LaMg2VN4 in Pmn21, neutral N vacancy, N-rich / ML-r2SCAN / E_f 3.61 eV
Ca3In2Se6 in Pca2_1, neutral V_{Se} defect, Se-rich chemical potentials / ML-r2SCAN+rVV10 / E_f 1.87 eV
Hf2ZrGe4N8 in Cm, neutral V_{Ge} defect, Ge-rich chemical potentials / ML-r2SCAN / E_f 1.52 eV
Zr3CuC2 in P6_3/mmc, neutral V_{C} defect, C-rich chemical potentials / ML-r2SCAN / E_f 2.28 eV
InNbO4 in C2/c, neutral V_{O} defect, O-rich chemical potentials / ML-r2SCAN / E_f 4.74 eV
PtIn in P6_3/mmc, neutral V_{Pt} defect, Pt-rich chemical potentials / ML-r2SCAN / E_f 1.41 eV
Rb4U3S10 in I4/mmm, neutral U vacancy, U-rich / ML-r2SCAN+rVV10 / E_f 7.08 eV
Ta3V7Si6 in Cm, neutral V vacancy, V-rich / ML-r2SCAN / E_f 1.96 eV
YHf3Zr2N6 in C2/m, neutral V_{N} defect, N-rich chemical potentials / ML-r2SCAN / E_f 3.73 eV
Ca3Ir8Pt in R-3m, neutral Pt vacancy, Pt-rich / ML-r2SCAN / E_f 2.48 eV
YFe2Si2 in I4/mmm, neutral V_{Si} defect, Si-rich chemical potentials / ML-r2SCAN / E_f 3.18 eV
Zn3N2 in Cmce, neutral V_{N} defect, N-rich chemical potentials / ML-r2SCAN / E_f 0.49 eV
In9Sn8Si8 in F-43m, neutral V_{In} defect, In-rich chemical potentials / ML-r2SCAN / E_f 0.84 eV
Ra3ZnW2O9 in P6_3/mmc, neutral V_{O} defect, O-rich chemical potentials / ML-r2SCAN / E_f 5.27 eV
AlNb6N3 in P2_1/m, neutral V_{N} defect, N-rich chemical potentials / ML-r2SCAN / E_f 2.92 eV
NdZn3Sn4O12 in Im-3, neutral V_{O} defect, O-rich chemical potentials / ML-r2SCAN / E_f 3.59 eV
TaNiRhPt in I-4m2, neutral V_{Pt} defect, Pt-rich chemical potentials / ML-r2SCAN / E_f 3.04 eV
U5Cu2PtSe5S5 in P1, neutral V_{S} defect, S-rich chemical potentials / ML-r2SCAN / E_f 3.42 eV
Cs5AcMo4O16 in C2/c, neutral V_{O} defect, O-rich chemical potentials / ML-r2SCAN / E_f 4.73 eV
Li2CdSn in Fm-3m, neutral Sn vacancy, Sn-rich / ML-r2SCAN / E_f 0.75 eV
TlNb3O8 in P2_1/c, neutral V_{Tl} defect, Tl-rich chemical potentials / ML-r2SCAN / E_f 2.67 eV
As2S3 in I2_13, neutral V_{S} defect, S-rich chemical potentials / ML-r2SCAN / E_f 0.91 eV
Sr6Zr2SnO10S2 in P-1, neutral V_{O} defect, O-rich chemical potentials / ML-r2SCAN / E_f 4.87 eV
Li4MgZr3N6 in R-3m, neutral N vacancy, N-rich / ML-r2SCAN / E_f 4.16 eV